Surrogate-model predictions

{"compound": "Ag(111) on TiSi2(010) (C49 structure)", "method": "ML-estimated r²SCAN+rVV10", "remark": "this method has passed no lab check, and failed one on pairs that react", "work of separation W_sep [J m⁻²]": 2.35}
{"compound": "I4/mmm NbPd3(112) on F-43m AlP(110)", "method": "ML-estimated r²SCAN+rVV10", "remark": "this method failed a lab check: work of separation", "work of separation W_sep [J m⁻²]": 2.43}
{"compound": "PtSe2(0001) (P-3m1)/V3Si(100) (Pm-3n) junction", "method": "ML-estimated r²SCAN+rVV10", "work of separation W_sep [J m⁻²]": 2.45}
{"compound": "Cu(111) on an Al-terminated AlB2(0001) substrate", "method": "ML-estimated r²SCAN+rVV10", "remark": "this method has passed no lab check, and failed one on pairs that react", "work of separation W_sep [J m⁻²]": 3.26}
{"compound": "Fdd2 Y3Ge5(001) on Pm-3m SrMg(100)", "method": "ML-estimated r²SCAN+rVV10", "work of separation W_sep [J m⁻²]": 1.9}
{"compound": "Bi(0001) on a Sr-terminated SrVO3(001) substrate", "method": "ML-estimated r²SCAN+rVV10", "remark": "this method has passed no lab check, and failed one on pairs that react", "work of separation W_sep [J m⁻²]": 0.56}
{"compound": "Pm-3m TmMg(100) on Fm-3m Cs2PbCl6(100)", "method": "ML-estimated r²SCAN+rVV10", "remark": "this method failed a lab check: work of separation", "work of separation W_sep [J m⁻²]": 1.61}
{"compound": "SrZrO3(110) (Pm-3m)/KMgF3(110) (Pm-3m) junction", "method": "ML-estimated r²SCAN+rVV10", "work of separation W_sep [J m⁻²]": 2.14}